# Predictions of a model fitted to DFT for possibly hypothetical materials (not simulated directly)

ML-r2SCAN gives Cs2PtI2F4 [Pnma] a hole mass of 2.00 m_e. an ML model of a dielectric-dependent hybrid + spin-orbit coupling gives the junction between La₀.₅Y₀.₅Al₀.₅Sc₀.₅O₃ and Ba₀.₅Ca₀.₅Sn₀.₂₅Ge₀.₇₅O₃, (001) orientation, at the in-plane lattice constant of CaHfO₃ (remark: this method failed a lab check) an electron barrier from the first layer into the second of -3.98 eV. ML-HSE06 predicts that Li3Y13O10N6 [R-3m] has an estimated band gap of 0.00 eV. ML-r2SCAN predicts that FrTaP2Ru2Pt7 [I-42m] has a plasma frequency of 2.97 eV. ML-HSE06, on the structure from r2SCAN+U gives FeGe₂O₅ [C2] an electronic permittivity in HSE06 of 3.48. ML-r2SCAN+U predicts that Al₂Be₂Li₂MnO₇ [P3m1] has a shear modulus of 100 GPa. ML-HSE06 predicts that glassy Si₀.₆₁Mg₀.₂₂Y₀.₁₇O₁.₇ (remark: a learned potential made the glass) has an estimated gap with tail states of 5.69 eV. ML-r2SCAN gives BaMgCaN2 [P1] an estimated band gap of 1.36 eV.